# Estimates from a network trained on simulations for materials that may not exist (not first-principles results)

Calculations on the copper–platinum anti-site defect pair in Y2CuPt3Si4 (#115) (charge: 0) with ML-DFT (r2SCAN) yield an energy required to interchange two atoms on nearby lattice sites of -0.01 eV. Calculations on PaSc3Pd12 (#229) with ML-DFT (r2SCAN) yield a formation energy per atom of -0.89 eV/atom. With ML-DFT (r2SCAN), we obtain for the (1 1 1) face of Ca7YF16 (#225) a surface energy σ of 0.46 J/m2. With ML-DFT (r2SCAN), we obtain for Ni3Pt2Al (#10) an elastic shear modulus of 88 GPa. With ML-r2SCAN+rVV10, we obtain for a-In0.53Sn0.24Al0.14Zn0.09O1.575 (remark: a learned potential made the glass) a mass density of 6.31 g/cc. Calculations on amorphous Y61Si29Al10 oxide with ML-hybrid DFT (HSE06) (remark: a learned potential made the glass) yield an estimated bandgap energy with band tails included of 5.44 eV. Calculations on Pb2ZnCoO4 (#51) with ML-r2SCAN+U yield a formation energy per atom of -1.27 eV/atom. With ML-r2SCAN+rVV10, we obtain for Li4H12Se7S (#43) a low-frequency dielectric constant of 5.64. Calculations on Ca3Mg6VIn7Ga8Sb22 (#2) with ML-r2SCAN+rVV10 yield a bulk modulus of 45.6 GPa. Calculations on a PrOI(001)/MoO3(100) heterostructure with ML-r2SCAN+rVV10 with HSE06 band edges (remark: 4f levels left out) yield a valence-band edge of PrOI above that of MoO3 of 2.51 eV. With ML-r2SCAN+U+rVV10, we obtain for Tm3ScCo4O12 (#139) a bulk modulus of 232 GPa. With ML-hybrid DFT (HSE06), we obtain for MnSnMoO6 (Pc) an estimated E_g of 1.51 eV. With ML-DFT (r2SCAN), we obtain for LiIn(CN2)2 (#11) a hole effective mass of 1.53 m₀. With ML-DFT (r2SCAN), we obtain for the (1 0 0) face of Sc6MgSn (#123) a surface energy σ of 1.17 J/m2. Calculations on Zr2Al2CrRh (#63) with ML-DFT (r2SCAN) yield a bulk modulus of 130 GPa. With ML-HSE06+SOC, we obtain for the Hg0.0625Mg0.9375S/In0.6875Al0.3125P heterojunction, (001) orientation, at the in-plane lattice constant of Si0.375Ge0.625 (remark: this method failed a lab check) a valence-band edge of Hg0.0625Mg0.9375S above that of In0.6875Al0.3125P of -1.73 eV. With ML-DD-RSH-CAM, we obtain for a substitutional Al impurity at the Ge site in orthoenstatite-type magnesium metagermanate (remark: further charges may be stable) a (1+/0) thermodynamic transition level above the valence band edge of 1.78 eV. Calculations on monolayer GaSe on Pd(110) with ML-r2SCAN+rVV10 with HSE06 band edges (remark: this method failed a lab check) yield a Schottky barrier Φ_n of 1.19 eV. Calculations on the (10-12) face of MgZn2-type YRe2 with ML-r2SCAN+rVV10 yield a surface energy σ of 2.64 J/m2. With an ML model of a dielectric-dependent hybrid+SOC, we obtain for β-Al1.5Ga0.5O3/β-Al0.5In0.5GaO3 on β-Al2O3(−201) (remark: this method failed a lab check) a valence-band edge of β-Al1.5Ga0.5O3 above that of β-Al0.5In0.5GaO3 of -0.89 eV. Calculations on the (0 1 1) face of Mg4ScAl2InO10 (#1) with ML-DFT (r2SCAN) yield a VBM depth below vacuum of 5.74 eV. Calculations on a-As18Ge39Si8Te35 with ML-r2SCAN with HSE06's shift (remark: a learned potential made the glass; this method failed a lab check) yield an estimated Tauc gap energy E_T of 0.48 eV. With ML-r2SCAN+rVV10, we obtain for a-In15Se85 (remark: a learned potential made the glass) a formation energy per atom (E_form) of -0.13 eV/atom. With ML-DD-r2SCANH, we obtain for Sr5Si2N6 (#15) an estimated E_g of 3.22 eV.